Calculated results with some random noise added

Crystal  Symmetry  Case  Functional  Remark  Result
monoclinic HfO2  P21/c  Ca_Hf substitution paired with Nb substituting for Hf  approximate HSE06  the host may rearrange around Ca_Hf–Nb_Hf(+1)  depth of the +1/-1 level below the CBM 4.34 eV
alpha-GaN  -  Mg substituting for Ga as a nearest neighbour of Mn occupying one Ga site  approximate HSE06  -  energy of the 0/-1 transition below the conduction band bottom 1.62 eV
alpha-Al2O3  R-3c  Mg on Al's site next to Y on Al's site  approximate HSE06  -  +2/+1 level below the conduction band minimum 7.47 eV